Machine-learning estimates, not calculations

Formula  Method  Remark  Work of separation (WoS) [J/m²]
monoclinic Nb2Se(100) deposited on orthorhombic Te2SO7(010)  ML-estimated r²SCAN+rVV10  this method failed a lab check: work of separation  0.56
R-3m LiPb(11-20) on Pna21 CdP2(100)  ML-estimated r²SCAN+rVV10  this method failed a lab check: work of separation  0.9
orthorhombic PtSi(100) deposited on hexagonal LiPd(10-11)  ML-estimated r²SCAN+rVV10  -  2.85
C2/m TaTe2(20-1) on Fm-3m Al(111)  ML-estimated r²SCAN+rVV10  -  0.62
monoclinic MoO2(10-1) deposited on orthorhombic TlF3(010)  ML-estimated r²SCAN+rVV10  this method failed a lab check: work of separation  1.05
tetragonal Ta2B(001) deposited on cubic K2O(111)  ML-estimated r²SCAN+rVV10  this method failed a lab check: work of separation  0.7
cubic ScPt(110) deposited on cubic InSb(110)  ML-estimated r²SCAN+rVV10  this method failed a lab check: work of separation  1.57
cubic TiN(100) deposited on cubic AuZn(100)  ML-estimated r²SCAN+rVV10  -  1.45
cubic CaO(100) deposited on orthorhombic SrCO3(101)  ML-estimated r²SCAN+rVV10  -  0.59
cubic SrTe(100) deposited on tetragonal Sr4As2O(001)  ML-estimated r²SCAN+rVV10  -  0.95
cubic LuPd(100) deposited on cubic ScSe(100)  ML-estimated r²SCAN+rVV10  -  1.46
cubic CoSi(100) deposited on cubic ScSe(100)  ML-estimated r²SCAN+rVV10  -  1.93
monoclinic LaVO4(001) deposited on monoclinic PbTi3O7(001)  ML-estimated r²SCAN+rVV10  -  1.25
tetragonal TiAlN2(001) [rock salt (100)] deposited on tetragonal CuAl2(101)  ML-estimated r²SCAN+rVV10  -  1.77
monoclinic Gd3BiO3(100) deposited on cubic LiF(100)  ML-estimated r²SCAN+rVV10  -  0.49
cubic ScPd3(110) deposited on rhombohedral Zr3O(0001)  ML-estimated r²SCAN+rVV10  -  4.48
orthorhombic ThSe2(100) deposited on orthorhombic P(010)  ML-estimated r²SCAN+rVV10  -  0.2
C2/m TaAs2(20-1) on Fd-3m MgCu2(100)  ML-estimated r²SCAN+rVV10  -  2.2
cubic PrHg(110) deposited on hexagonal MoP(10-10)  ML-estimated r²SCAN+rVV10  -  2.48
hexagonal Er(10-10) deposited on cubic VTc(111)  ML-estimated r²SCAN+rVV10  -  3.84
cubic Na(110) deposited on orthorhombic OsP2(010)  ML-estimated r²SCAN+rVV10  this method failed a lab check: work of separation  1.41
monoclinic Nb6C5(021) deposited on orthorhombic PbO(100)  ML-estimated r²SCAN+rVV10  this method failed a lab check: work of separation  0.97
orthorhombic TaIrTe4(001) deposited on cubic YB6(110)  ML-estimated r²SCAN+rVV10  -  0.79
hexagonal Hf5Ge3(10-11) deposited on orthorhombic Pd2B(110)  ML-estimated r²SCAN+rVV10  -  3.68